Surrogate-model predictions

[estimated r2SCAN+rVV10] Ibam Ti₆Ge₅(010)/P6/mmm AlB₂(0001): work of separation per unit area = 2.81 J/m2
[estimated r2SCAN+rVV10] R3̄c Al₂O₃(0001)/P6₃/mmc Zr₂N₂S(0001): work of separation per unit area = 1.28 J/m2
[estimated r2SCAN+rVV10] CuZn(110)–TaC(110) interface (remark: this method has passed no lab check, and failed one on pairs that react): interface separation energy = 3.44 J/m2
[estimated r2SCAN+rVV10] Pm3̄m SrMg(111)/Cmc2₁ Ge₂ON₂(100) (remark: this method failed a lab check: work of separation): work of separation per unit area = 3.69 J/m2
[estimated r2SCAN+rVV10] Cmcm Nb₂B₃(010)/P3₁21 IrGe₄(0001): work of separation per unit area = 3.55 J/m2
[estimated r2SCAN+rVV10] I4/mmm WSi₂(001)/P4/mbm V₃B₂(201): work of separation per unit area = 4.2 J/m2
[estimated r2SCAN+rVV10] Pnma PtSi(100)/I4̄2d CuAlTe₂(001) (remark: this method failed a lab check: work of separation): work of separation per unit area = 1.5 J/m2
[estimated r2SCAN+rVV10] R3̄ MgTiO₃(011̄2)/R3̄c NdAlO₃(101̄4): work of separation per unit area = 1.63 J/m2
[estimated r2SCAN+rVV10] CuZn(110) on W-ended WC(0001) (tungsten carbide structure) (remark: this method has passed no lab check, and failed one on pairs that react): interface separation energy = 3.91 J/m2
[estimated r2SCAN+rVV10] R3̄m BaGeF₆(101̄0)/Fm3̄m Rb₂TeCl₆(100): work of separation per unit area = 0.44 J/m2
[estimated r2SCAN+rVV10] Pm3̄m HoMg(100)/Fd3̄m Si(110) (remark: this method failed a lab check: work of separation): work of separation per unit area = 3.21 J/m2
[estimated r2SCAN+rVV10] Cmc2₁ Cs₂S₃(110)/Cmcm AgCuS(100): work of separation per unit area = 0.47 J/m2
[estimated r2SCAN+rVV10] P4₂/mnm TaO₂(100)/Fm3̄m NaF(100) (remark: this method failed a lab check: work of separation): work of separation per unit area = 0.44 J/m2
[estimated r2SCAN+rVV10] I4/m Hf₅Te₄(110)/R3c BiFeO₃(112̄0) (remark: this method failed a lab check: work of separation): work of separation per unit area = 1.73 J/m2
[estimated r2SCAN+rVV10] C2/m TaSb₂(001)/Cmcm ZrSi(010): work of separation per unit area = 2.92 J/m2
[estimated r2SCAN+rVV10] Pm3̄m PdCu₃(111)/P3̄m1 Ta₂C(0001): work of separation per unit area = 4.58 J/m2
[estimated r2SCAN+rVV10] P6₃/mmc Re(0001)/Fm3̄m Rh₂P(111): work of separation per unit area = 3.57 J/m2
[estimated r2SCAN+rVV10] I4/mmm Sr₄As₂O(001)/R3m InSe(0001): work of separation per unit area = 0.43 J/m2
[estimated r2SCAN+rVV10] I2₁3 Hg₃S₂Cl₂(100)/I4̄2d CuInTe₂(001): work of separation per unit area = 0.91 J/m2
[estimated r2SCAN+rVV10] P6₃/mmc Ti₂InN(0001)/I4/m Ga₂Te₅(100) (remark: this method failed a lab check: work of separation): work of separation per unit area = 2.71 J/m2
[estimated r2SCAN+rVV10] I4/mmm WSi₂(101)/I4/mmm HfH₂(112): work of separation per unit area = 2.68 J/m2
[estimated r2SCAN+rVV10] Fm3̄m TaN(100)/Fm3̄m K₂O(110) (remark: this method failed a lab check: work of separation): work of separation per unit area = 1.48 J/m2
[estimated r2SCAN+rVV10] Fddd Ag₂SO₄(011)/Pnma CaZrO₃(100): work of separation per unit area = 1.36 J/m2
[estimated r2SCAN+rVV10] P6₃/mmc Ti(0001)/Pnnm Bi₂O₂S(021) (remark: this method failed a lab check: work of separation): work of separation per unit area = 3.93 J/m2
[estimated r2SCAN+rVV10] Cr(110) on Ta2Si(112) (CuAl2 structure) (remark: this method has passed no lab check, and failed one on pairs that react): interface separation energy = 4.09 J/m2
[estimated r2SCAN+rVV10] Pnma ZrGe(001) on C2/c Ta2O5(110) (remark: this method failed a lab check: work of separation): work of separation per unit area = 1.2 J/m2
[estimated r2SCAN+rVV10] Cmcm CaAg(001)/Fd3̄m Ge(111) (remark: this method failed a lab check: work of separation): work of separation per unit area = 1.99 J/m2
[estimated r2SCAN+rVV10] Fd-3m LaRh2(100) on I41/a BaWO4(001) (remark: this method failed a lab check: work of separation): work of separation per unit area = 1.01 J/m2
[estimated r2SCAN+rVV10] Im-3m W(110) on Cmcm Ta3N5(001) (remark: this method failed a lab check: work of separation): work of separation per unit area = 3.45 J/m2
[estimated r2SCAN+rVV10] Pm-3m ZrRu(100) on Pnma SnSe(100) (remark: this method failed a lab check: work of separation): work of separation per unit area = 2.61 J/m2
[estimated r2SCAN+rVV10] P4/mmm TiAl(001)/Pnma NiSi(001): work of separation per unit area = 4.71 J/m2
[estimated r2SCAN+rVV10] Pm3̄m TmAu(110)/P6₃/mcm Y₅Si₃(101̄0): work of separation per unit area = 2.45 J/m2